Surrogate-model predictions for materials that may not exist (not simulated directly).

Calculations on a cubic BaNbO$_3$(110)/orthorhombic YCuS$_2$(100) stack with ML-r2SCAN+rVV10 (remark: this method failed a lab check) yield an ideal work of separation (W$_{sep}$) of 1.2 J/m2.

With ML-r2SCAN+rVV10, we obtain for a zinc-blende ZnTe(110)/Ag$_2$HgGeS$_4$(110) (Pmn2$_1$) stack (remark: this method failed a lab check) an ideal work of separation (W$_{sep}$) of 0.4 J/m2.

Calculations on a fcc Ag(110)/orthorhombic TiGe$_2$(010) stack with ML-r2SCAN+rVV10 (remark: this method failed a lab check) yield an ideal work of separation (W$_{sep}$) of 1.9 J/m2.

Calculations on a tetragonal CdZnTe$_2$(100) [zincblende (110)]/rock-salt NiO(100) stack with ML-r2SCAN+rVV10 (remark: this method failed a lab check) yield an ideal work of separation (W$_{sep}$) of 0.5 J/m2.

With ML-r2SCAN+rVV10, we obtain for P4/mmm MnPd(001) on Cmcm NaAlF4(010) (remark: this method failed a lab check) an ideal work of separation (W$_{sep}$) of 0.3 J/m2.

Calculations on a bcc Na(110)/ferroelectric orthorhombic ZrO$_2$(210) stack with ML-r2SCAN+rVV10 (remark: this method failed a lab check) yield an ideal work of separation (W$_{sep}$) of 0.9 J/m2.

With ML-r2SCAN+rVV10, we obtain for a tetragonal Cr$_5$B$_3$(001)/monoclinic TiS$_3$(001) stack (remark: this method failed a lab check) an ideal work of separation (W$_{sep}$) of 3.9 J/m2.

Calculations on a tetragonal InGaSb$_2$(001) [zincblende (100)]/half-Heusler LiAlSi(100) stack with ML-r2SCAN+rVV10 (remark: this method failed a lab check) yield an ideal work of separation (W$_{sep}$) of 1.4 J/m2.

Calculations on a tetragonal Dy$_2$O$_2$Te(103)/cubic ZnAl$_2$O$_4$(110) stack with ML-r2SCAN+rVV10 (remark: this method failed a lab check) yield an ideal work of separation (W$_{sep}$) of 1.7 J/m2.

With ML-r2SCAN+rVV10, we obtain for RbLaS2 (10-14) (R-3m)/Mo2N (100) (I41/amd), coincidence cell 4 (remark: this method failed a lab check) an ideal work of separation (W$_{sep}$) of 1.2 J/m2.

Calculations on an α-Pa(110)/perovskite GdScO$_3$(100) stack with ML-r2SCAN+rVV10 (remark: this method failed a lab check) yield an ideal work of separation (W$_{sep}$) of 1.9 J/m2.

Calculations on Cmcm CrB(111) on C2/m Zn2V2O7(021), fit 3 with ML-r2SCAN+rVV10 (remark: this method failed a lab check) yield an ideal work of separation (W$_{sep}$) of 1.5 J/m2.

With ML-r2SCAN+rVV10, we obtain for a hexagonal WSe$_2$(0001)/SiC(100) (F-43m) stack, fit 2 (remark: this method failed a lab check) an ideal work of separation (W$_{sep}$) of 0.7 J/m2.

With ML-r2SCAN+rVV10, we obtain for a hexagonal MoSe$_2$(0001)/orthorhombic Co$_2$Si(001) stack (remark: this method failed a lab check) an ideal work of separation (W$_{sep}$) of 1.0 J/m2.

Calculations on a WC-type MoP(10-10)/monoclinic Pt$_6$Si$_5$(001) stack with ML-r2SCAN+rVV10 (remark: this method failed a lab check) yield an ideal work of separation (W$_{sep}$) of 2.7 J/m2.

Calculations on I4/mmm Pt2Si(112) on I-42d AgGaSe2(101) with ML-r2SCAN+rVV10 (remark: this method failed a lab check) yield an ideal work of separation (W$_{sep}$) of 1.2 J/m2.

With ML-r2SCAN+rVV10, we obtain for a cubic Sc$_4$C$_3$(100)/tetragonal Cu$_2$ZnSiTe$_4$(103) stack (remark: this method failed a lab check) an ideal work of separation (W$_{sep}$) of 1.9 J/m2.

With ML-r2SCAN+rVV10, we obtain for CdAs2 (100) (I4122)/Tl2PtCl6 (100) (Fm-3m) (remark: this method failed a lab check) an ideal work of separation (W$_{sep}$) of 0.3 J/m2.

With ML-r2SCAN+rVV10, we obtain for a CrB-type NiB(110)/rhombohedral InSe(0001) stack (remark: this method failed a lab check) an ideal work of separation (W$_{sep}$) of 0.8 J/m2.

Calculations on an orthorhombic CaAg(010)/tetragonal CuAlS$_2$(101) stack, fit 2 with ML-r2SCAN+rVV10 (remark: this method failed a lab check) yield an ideal work of separation (W$_{sep}$) of 1.3 J/m2.

Calculations on a tetragonal AlGaAs$_2$(112) [zincblende (110)]/cubic Si(111) stack, fit 2 with ML-r2SCAN+rVV10 (remark: this method failed a lab check) yield an ideal work of separation (W$_{sep}$) of 1.9 J/m2.

With ML-r2SCAN+rVV10, we obtain for an orthorhombic ZnGeN$_2$(010)/orthorhombic RuAs$_2$(010) stack (remark: this method failed a lab check) an ideal work of separation (W$_{sep}$) of 1.5 J/m2.

With ML-r2SCAN+rVV10, we obtain for an α-V$_2$C(010)/tetragonal BaNb$_4$O$_6$(001) stack (remark: this method failed a lab check) an ideal work of separation (W$_{sep}$) of 3.1 J/m2.

Calculations on a rhombohedral Zr$_3$O(11-23)/rhombohedral MoS$_2$(0001) stack with ML-r2SCAN+rVV10 (remark: this method failed a lab check) yield an ideal work of separation (W$_{sep}$) of 2.0 J/m2.

With ML-r2SCAN+rVV10, we obtain for a Heusler Co$_2$MnSn(111)/hexagonal Na$_3$As(10-11) stack, fit 3 (remark: this method failed a lab check) an ideal work of separation (W$_{sep}$) of 1.5 J/m2.

Calculations on an α2-Ti$_3$Al(0001)/cubic NbC(100) stack with ML-r2SCAN+rVV10 (remark: this method failed a lab check) yield an ideal work of separation (W$_{sep}$) of 3.7 J/m2.

With ML-r2SCAN+rVV10, we obtain for a tetragonal Ni$_3$P(110)/hexagonal ZrB$_2$(0001) stack (remark: this method failed a lab check) an ideal work of separation (W$_{sep}$) of 4.2 J/m2.

Calculations on P-3m1 SrZn2As2(0001) on Fm-3m MgO(100) with ML-r2SCAN+rVV10 (remark: this method failed a lab check) yield an ideal work of separation (W$_{sep}$) of 0.6 J/m2.

With ML-r2SCAN+rVV10, we obtain for P63/mmc Os(10-10) on Fd-3m ZnGa2O4(100) (remark: this method failed a lab check) an ideal work of separation (W$_{sep}$) of 2.5 J/m2.

With ML-r2SCAN+rVV10, we obtain for a cubic CdF$_2$(111)/rhombohedral Al$_2$O$_3$(0001) stack (remark: this method failed a lab check) an ideal work of separation (W$_{sep}$) of 1.3 J/m2.

With ML-r2SCAN+rVV10, we obtain for a rhombohedral SrSn$_2$As$_2$(0001)/rhombohedral NiS(11-20) stack (remark: this method failed a lab check) an ideal work of separation (W$_{sep}$) of 0.8 J/m2.

Calculations on an orthorhombic Cr$_3$C$_2$(001)/hexagonal ZnS(10-10) [4H polytype] stack with ML-r2SCAN+rVV10 (remark: this method failed a lab check) yield an ideal work of separation (W$_{sep}$) of 2.0 J/m2.